Estimated by a model fitted to DFT

compound; functional; remark; work of separation [J/m²]
P4/nmm TaMoN(001) on R-3m Ti8C5(01-12); ML-estimated r2SCAN+rVV10; -; 4.22
tetragonal CuAu(110) covered by hexagonal Hf₅Si₃(0001); ML-estimated r2SCAN+rVV10; -; 3.75
hexagonal InGaO₃(11-20) covered by Cu3Au-type PaIr₃(110); ML-estimated r2SCAN+rVV10; this method failed a lab check: work of separation; 3.01
P-6m2 TaN(10-11) on F-43m CdSe(111)A; ML-estimated r2SCAN+rVV10; this method failed a lab check: work of separation; 2.43
cubic MgSe(100) covered by bcc K(100); ML-estimated r2SCAN+rVV10; this method failed a lab check: work of separation; 0.43
SiO₂(001) (P4₁2₁2) covered by tetragonal Zr₃Ge(100); ML-estimated r2SCAN+rVV10; this method failed a lab check: work of separation; 2.66
I41md TaP(103) on C2/m TiO(001); ML-estimated r2SCAN+rVV10; -; 2.37
P3121 IrGe4(0001) on F-43m ZrCoBi(110); ML-estimated r2SCAN+rVV10; this method failed a lab check: work of separation; 2.31
rhombohedral Sr₂NI(10-14) covered by orthorhombic SnS(100); ML-estimated r2SCAN+rVV10; -; 0.68
Pm-3m TmAu(110) on I-43d Th3P4(110); ML-estimated r2SCAN+rVV10; this method failed a lab check: work of separation; 1.9
cubic KMgF₃(100) covered by tetragonal Sr₂TiO₄(001); ML-estimated r2SCAN+rVV10; -; 1.98
cubic Ar(110) covered by tetragonal TiAl₃(001); ML-estimated r2SCAN+rVV10; this method failed a lab check: work of separation; 0.14
cubic BAs(110) covered by cubic ZrRu(110); ML-estimated r2SCAN+rVV10; this method failed a lab check: work of separation; 3.55
trigonal MgBe₂N₂(0001) covered by orthorhombic GdAlO₃(110); ML-estimated r2SCAN+rVV10; -; 1.28
Cmcm Pd3S(110) on Pm-3m YbHg(100); ML-estimated r2SCAN+rVV10; -; 3.42
Ca(001)/α-cristobalite-type SiO₂(111) stack; ML-estimated r2SCAN+rVV10; this method failed a lab check: a work of adhesion's change between two substrates; 1.46
tetragonal Ti₂N(110) covered by face-centered cubic Ag(110); ML-estimated r2SCAN+rVV10; -; 2.83
Hf(0001) on CoSi2(111) (fluorite structure); ML-estimated r2SCAN+rVV10; this method has passed no lab check, and failed one on pairs that react; 4.18
hexagonal ZnO(10-10) covered by cubic TaC(100); ML-estimated r2SCAN+rVV10; this method failed a lab check: work of separation; 1.6
tetragonal ZrAl₃(001) covered by hexagonal Ho(10-10); ML-estimated r2SCAN+rVV10; -; 2.9
fcc Cu(100) covered by tetragonal Nb₅Te₄(100); ML-estimated r2SCAN+rVV10; -; 0.91
trigonal HfTe₂(0001) covered by α-W(111); ML-estimated r2SCAN+rVV10; -; 1.49
rhombohedral Ti₅Al₂C₃(0001) covered by hexagonal TaSi₂(0001); ML-estimated r2SCAN+rVV10; -; 4.77
tetragonal Ti₅Si₄(001) covered by TaN(10-10) (P-6m2); ML-estimated r2SCAN+rVV10; -; 3.05
cubic TiC(100) covered by tetragonal MnGa(001); ML-estimated r2SCAN+rVV10; -; 3.14
Ga(010)/Al-terminated Ta₂AlC(0001) stack; ML-estimated r2SCAN+rVV10; this method has passed no lab check, and failed one on pairs that react; 2.36
orthorhombic BaPd(010) covered by cubic NbC(100); ML-estimated r2SCAN+rVV10; -; 1.05
rhombohedral Ca₂PI(0001) covered by hexagonal ZnS(0001)B; ML-estimated r2SCAN+rVV10; -; 0.2
trigonal Er₂O₂Se(0001) covered by trigonal SrGeTeO₆(0001); ML-estimated r2SCAN+rVV10; -; 0.5
rhombohedral BaTiF₆(10-10) covered by tetragonal Pd₄S(001); ML-estimated r2SCAN+rVV10; this method failed a lab check: work of separation; 0.46
orthorhombic BaI₂(100) covered by cubic HfC(100); ML-estimated r2SCAN+rVV10; this method failed a lab check: work of separation; 0.31
P63/mmc BN(0001) on I41/amd ScVO4(101); ML-estimated r2SCAN+rVV10; -; 0.37